Estimates from a network trained on simulations for possibly hypothetical materials (not calculations).

With ML-r²SCAN shifted to the HSE06 gap, we obtain for tetragonal barium manganese gallium nitride Ba8MnGaN8 (I-42m, #121) an onset of direct absorption at 1 per μm of 1.13 eV.
Calculations on tetragonal Ga2InNiO6 (P42/m, #84) with ML-r²SCAN+U shifted to the HSE06 gap yield an onset of direct absorption at 1 per μm of 2.42 eV.
Calculations on rhombohedral thallium lanthanum neptunium oxide Tl2LaNpO6 (R-3, #148) with ML-r²SCAN shifted to the HSE06 gap yield an onset of direct absorption at 1 per μm of 2.50 eV.
With ML-r²SCAN+U shifted to the HSE06 gap, we obtain for BiCoF6 (P-1) an onset of direct absorption at 1 per μm of 3.09 eV.
With ML-r²SCAN+rVV10 shifted to the HSE06 gap, we obtain for Tl3Ca2NpS6 (C2/m) an onset of direct absorption at 1 per μm of 1.46 eV.
Calculations on Li2MgGeO4 (Pc) with ML-r²SCAN shifted to the HSE06 gap yield an onset of direct absorption at 1 per μm of 6.04 eV.
Calculations on Cs4PtP2 (R-3m) with ML-r²SCAN shifted to the HSE06 gap + spin-orbit coupling yield an onset of direct absorption at 1 per μm of 1.09 eV.
With ML-r²SCAN shifted to the HSE06 gap, we obtain for orthorhombic S4SiZn2 (C2221, #20) an onset of direct absorption at 1 per μm of 4.19 eV.
With ML-r²SCAN shifted to the HSE06 gap, we obtain for monoclinic potassium cadmium zirconium oxide K2CdZrO4 (P2/m, #10) an onset of direct absorption at 1 per μm of 4.61 eV.
Calculations on orthorhombic ordered LiSn0.5Ge0.5Se2 (Pmn21, #31) with ML-r²SCAN shifted to the HSE06 gap yield an onset of direct absorption at 1 per μm of 2.30 eV.
Calculations on orthorhombic cadmium beryllium sulfide CdBeS2 (Pna21, #33) with ML-r²SCAN shifted to the HSE06 gap yield an onset of direct absorption at 1 per μm of 3.72 eV.
With ML-r²SCAN+rVV10 shifted to the HSE06 gap, we obtain for tetragonal zinc silver bromide ZnAg2Br4 (I-42m, #121) an onset of direct absorption at 1 per μm of 3.31 eV.
Calculations on triclinic Cl5H5Si12 (P-1, #2) with ML-r²SCAN+rVV10 shifted to the HSE06 gap yield an onset of direct absorption at 1 per μm of 2.72 eV.
Calculations on hexagonal Br4ErH2Sm (P-6m2, #187) with ML-r²SCAN+rVV10 shifted to the HSE06 gap yield an onset of direct absorption at 1 per μm of 4.73 eV.
With ML-r²SCAN+rVV10 shifted to the HSE06 gap, we obtain for C16H11ClN2O4 (P-1) an onset of direct absorption at 1 per μm of 3.29 eV.
Calculations on rhombohedral Cl12H6Rb2Si (R-3c, #167) with ML-r²SCAN shifted to the HSE06 gap yield an onset of direct absorption at 1 per μm of 6.01 eV.